| crystal | symmetry | theory | remark | result |
|---|---|---|---|---|
| trigonal Pd₅As₃ | P3₁21 | ML-r2SCAN+rVV10 | - | ΔHf -0.3 eV/atom |
| monoclinic Ba₄SbAs₇O₂₄ | P2₁/c | ML-r2SCAN+rVV10 | without LO-TO splitting | ω_max(Γ) 952 cm^-1 |